Machine-learning estimates, not calculations

According to ML-predicted HSE06 hybrid DFT, a silicon monovacancy adjacent to chlorine at an interstitial site in 3C-SiC (space group F4̄3m, #216) (remark: shallow levels aren't counted) has a (0/+) donor level above the valence band of 0.52 eV.